Estimates, from a fitted model

Assume the ML-estimated heat of formation of Pmc21 KGd5 is 0.04 eV/atom. Assume the ML-estimated heat of formation of LiTl3Te2 is -0.43 eV/atom. Assume the ML-estimated heat of formation of La4O4S4Ti is -3.07 eV/atom. Assume the ML-estimated heat of formation of CaH4Br2O2 is -1.54 eV/atom.